ML-r2SCAN+rVV10 predicts that MgO(100) on top of InGaO₃(101̄2) (remark: this method failed a lab check) has a work of separation W_sep of 1.09 J m⁻².
ML-r2SCAN+rVV10 gives Fm-3m Al(100) on Fm-3m Rh(100) (remark: this method failed a lab check) a work of separation W_sep of 5.91 J m⁻².
ML-r2SCAN+rVV10 gives CsCl(110) on top of InI(111) (remark: this method failed a lab check) a work of separation W_sep of 0.31 J m⁻².
ML-r2SCAN+rVV10 gives R-3m Sr2NI(0001) on Fm-3m LiBr(100) (remark: this method failed a lab check) a work of separation W_sep of 0.12 J m⁻².
ML-r2SCAN+rVV10 gives ZrSiO₄(110) on top of Ge(111) (remark: this method failed a lab check) a work of separation W_sep of 0.73 J m⁻².
ML-r2SCAN+rVV10 gives Rb₂PtS₂(011) on top of Te(101̄0) (remark: this method failed a lab check) a work of separation W_sep of 0.38 J m⁻².
ML-r2SCAN+rVV10 predicts that P6222 NbGe2(0001) on Pm-3m PdCu3(100) (remark: this method failed a lab check) has a work of separation W_sep of 3.52 J m⁻².
ML-r2SCAN+rVV10 predicts that P-6c2 BaTiSi3O9(0001) on P-4m2 AlInAs2(100) [zincblende (110)] (remark: this method failed a lab check) has a work of separation W_sep of 1.46 J m⁻².